Neural-network predictions for known or invented materials (not simulated directly).

ML-r2SCAN predicts that SrGeO2 [P2_1/m, #11] (temperature: 300) has an average lattice thermal conductivity κ_L at room temperature without isotope scattering (Boltzmann transport equation, r2SCAN) of 4.6 W/m·K.

ML-r2SCAN+rVV10 predicts that Pd(111) on TaN(10−11) (ε-TaN structure) (remark: this method failed a lab check) has a W_sep of 3.66 J/m².